# Approximate values from a learned model for materials that may not exist (not calculations)

According to ML-r2SCAN+rVV10, CuZn(110)/monolayer ZrS₃ has an unrelaxed interfacial cleavage energy of 0.69 J/m^2.
At the ML-r2SCAN+rVV10 level, MoSi₂(110)/monolayer phosphorene shows an unrelaxed interfacial cleavage energy of 1.70 J/m^2.
According to ML-r2SCAN+rVV10, WSi₂(110)/monolayer SnS₂ has an unrelaxed interfacial cleavage energy of 3.17 J/m^2.
At the ML-r2SCAN+rVV10 level, Ti(112̄0)/monolayer MoTe₂ shows an unrelaxed interfacial cleavage energy of 2.40 J/m^2.